Estimates for ideal, clean interfaces

1. fcc Al (100) on an orthorhombic BiInO3 (100) substrate: ML-estimated r²SCAN+rVV10 (remark: this method failed a lab check: work of separation) work of separation per unit area 2.08 J/m²
2. hexagonal WSe2 (0001) on a rhombohedral LaCuO2 (11-20) substrate: ML-estimated r²SCAN+rVV10 work of separation per unit area 0.42 J/m²
3. hexagonal Hf (10-11) on an orthorhombic K2Se3 (110) substrate: ML-estimated r²SCAN+rVV10 (remark: this method failed a lab check: work of separation) work of separation per unit area 2.47 J/m²
4. trigonal Ti3O (10-10) on a cubic Ir (100) substrate: ML-estimated r²SCAN+rVV10 work of separation per unit area 5.79 J/m²
5. Fm-3m CoSi2(110) on Fm-3m TbAs(100): ML-estimated r²SCAN+rVV10 work of separation per unit area 1.64 J/m²
6. cubic SrHg (100) on a tetragonal V8N (100) substrate: ML-estimated r²SCAN+rVV10 work of separation per unit area 2.58 J/m²
7. fcc Al (100) on a cubic Ca (100) substrate: ML-estimated r²SCAN+rVV10 work of separation per unit area 1.68 J/m²
8. cubic SrMg (111) on a hexagonal YCu5 (0001) substrate: ML-estimated r²SCAN+rVV10 work of separation per unit area 2.21 J/m²
9. I41/amd Sn(100) on Pmc21 InGaN2(110) [wurtzite (10-10)]: ML-estimated r²SCAN+rVV10 (remark: this method failed a lab check: work of separation) work of separation per unit area 1.51 J/m²
10. orthorhombic W2C (111) on a triclinic Ca2V2O7 (100) substrate: ML-estimated r²SCAN+rVV10 (remark: this method failed a lab check: work of separation) work of separation per unit area 2.24 J/m²
11. tetragonal Pd4Se (100) on a MAX-phase Zr2InN (0001) substrate: ML-estimated r²SCAN+rVV10 work of separation per unit area 4.77 J/m²
12. cubic Mo3Ga (100) on a cubic FeRh (100) substrate: ML-estimated r²SCAN+rVV10 work of separation per unit area 4.75 J/m²
13. hexagonal Hf5Ge3 (10-10) on a tetragonal ZnGeAs2 (110) substrate: ML-estimated r²SCAN+rVV10 (remark: this method failed a lab check: work of separation) work of separation per unit area 2.57 J/m²
14. cubic Si (110) on a β-TeO3 (01-12) substrate: ML-estimated r²SCAN+rVV10 work of separation per unit area 4.64 J/m²
15. Pnma ZrGe(010) on Fm-3m BaO(100): ML-estimated r²SCAN+rVV10 (remark: this method failed a lab check: work of separation) work of separation per unit area 0.99 J/m²
16. monoclinic Pt3Si (11-1) on a cubic ZrIr3 (111) substrate: ML-estimated r²SCAN+rVV10 work of separation per unit area 4.77 J/m²
17. cubic HoTl (110) on a monoclinic Pd7Se2 (10-1) substrate: ML-estimated r²SCAN+rVV10 work of separation per unit area 3.13 J/m²
18. rock-salt NiO (100) on a tetragonal GeO2 (100) substrate: ML-estimated r²SCAN+rVV10 work of separation per unit area 1.05 J/m²
19. cubic LaRh2 (110) on a bcc Li (110) substrate: ML-estimated r²SCAN+rVV10 work of separation per unit area 2.07 J/m²
20. AlB2-type YSi2 (10-10) on a fcc Pt (110) substrate: ML-estimated r²SCAN+rVV10 work of separation per unit area 4.71 J/m²
21. P-6m2 TaN(11-20) on Pm-3n W(100): ML-estimated r²SCAN+rVV10 work of separation per unit area 5.27 J/m²
22. tetragonal FePt (101) on a cubic ZrRh3 (100) substrate: ML-estimated r²SCAN+rVV10 work of separation per unit area 4.06 J/m²
23. AuCu3-type TmIn3 (100) on a hexagonal Mg (0001) substrate: ML-estimated r²SCAN+rVV10 work of separation per unit area 1.5 J/m²
24. P-3m1 SrMg2N2(0001) on F-43m BP(111)B: ML-estimated r²SCAN+rVV10 work of separation per unit area 2.93 J/m²